Learned estimates of DFT results for real and hypothetical materials (not first-principles results):

With ML-HSE06 with spin–orbit coupling, we obtain for Cd0.25Mg0.75Se0.75Te0.25/Al0.9375Ga0.0625Sb on InP(001) (remark: this method failed a lab check) a conduction band discontinuity ΔE_c (positive if higher in Al0.9375Ga0.0625Sb) of 0.31 eV.

With ML-r²SCAN+rVV10, we obtain for glassy Y0.58Zr0.24Al0.18O1.62 (remark: a learned potential made the glass) a formation energy per atom of -3.70 eV per atom.

With ML-DFT-r2SCAN, we obtain for a dilute Al solute in Gd (P63/mmc) an impurity solution energy relative to its pure element of -0.72 eV.

With ML-DFT-r2SCAN, we obtain for a C16H12F4N2(001) slab (P21/c) an ionisation energy of 5.78 eV.

Calculations on a Co(0001)/Sb2O3(100) (valentinite type) stack with ML-r²SCAN+rVV10 with HSE06 band edges yield an n-type SBH of 1.16 eV.

With ML-DFT-r2SCAN, we obtain for YZr2Co2RuSb3 (P21) (temperature: 300) an isotopically pure average lattice thermal conductivity at 300 K (r2SCAN, BTE) of 8.7 W/(m·K).

Calculations on Zr2Au4GeBi (P-3m1) with ML-DFT-r2SCAN yield an unscreened plasma frequency of 3.44 eV.

Calculations on Na replacing Ba (NaBa) in Ba2RaBiSb (Cmc21) (at the allowed chemical potentials that minimize its formation energy) with ML-r²SCAN+rVV10 with HSE06 band edges (remark: further charges may be stable) yield a formation energy with the Fermi level at midgap of 0.82 eV.

With ML-DFT-HSE06, we obtain for KNaTiF6 (P63/mmc) a high-frequency dielectric constant ε_∞ of 1.96.

Calculations on the (010) surface of OsVTe3 (P21/m) with ML-DFT-r2SCAN yield a ΔE_F* (r2SCAN) of -0.09 eV.

With ML-DFT-r2SCAN, we obtain for melt-quenched amorphous Ti0.78Si0.06B0.16 (remark: a learned potential made the glass) a density ρ of 4.49 g/cm3.

Calculations on monolayer ZrS3 on TiS2 with ML-r²SCAN+rVV10 yield a work per unit area to rigidly separate the interface of 0.27 J m⁻².

With ML-r²SCAN+D3, we obtain for glassy Si0.33Se0.4S0.27 (remark: a learned potential made the glass) a predicted E_gap (excl. tail states) of 2.63 eV.

Calculations on (C10H10Br2)(C4O4) (P-1) with ML-r²SCAN+rVV10 yield an effective mass of a hole (m*_h) of 5.6 m₀.

Calculations on the Ru–Bi antisite pair in Sr4Zn3In5Bi12Ru8 (Imm2) (charge: 0) with ML-DFT-r2SCAN yield a formation energy of a pair of neighbouring anti-site defects of 2.15 eV.

Calculations on largely disordered AlCa in contact with a-HfO2 with ML-DFT-r2SCAN (remark: a learned potential made the glass; this method failed a lab check) yield an effective metal work function of 3.28 eV.